Output of a DFT surrogate for known or invented materials (not simulated directly):

[ML-r2SCAN meta-GGA] NaF2 (space group I41/a), for T = 300 K: lattice thermal conductivity κL = 2.53 W m-1 K-1